Machine-learning estimates, not calculations

A complex of oxygen-site arsenic and a chromium interstitial defect in o-HfO₂ (Pca2₁) was studied in ML-HSE06 hybrid DFT, where its association energy for As_O•• + Crᵢ••• → (As_O-Crᵢ)••••• (isolated defects minus complex) equals -0.1 eV.